{"formula": "ScSbO4", "sg": "Pnc2, No. 30", "case": "Sb_i, in the growth environment that most promotes this defect", "xc": "ML-r²SCAN with HSE06 band edges", "remark": "further charges may be stable", "formation energy in the 0 charge state with the Fermi level at the valence band maximum [eV]": 5.51}
{"formula": "Al3Sc(111) on Sr2TiO4(001) (K2NiF4 structure)", "xc": "ML-r²SCAN+rVV10", "remark": "this method failed a lab check", "metal–substrate work of adhesion W_a (not exceeding 2σ_metal) [J/m^2]": 1.15}